Predictions of a model fitted to DFT for possibly hypothetical materials (not calculations).

crystal & space group & functional & remark & result \\
\hline
amorphous magnesium lanthanum silicon oxide (Mg₀.₃₅La₀.₃₃Si₀.₃₂O₁.₄₈₅) & - & an ML model of a learned potential & - & density 4.27 g/cm³ \\
Ba4AgHgTeAs4 & Pnnm & ML-DFT (r2SCAN) & - & bulk modulus 39.3 GPa \\
Cu₃Au(111) bonded to TaN-terminated Ta₂N(11−21) (ε-Fe2N structure) & - & ML-r2SCAN+rVV10 & this method failed a lab check & work of separation 3.25 J/m² \\
Be–H-terminated diamond(111) interface & - & ML-r2SCAN with HSE06 band edges & this method failed a lab check & electron barrier 4.89 eV \\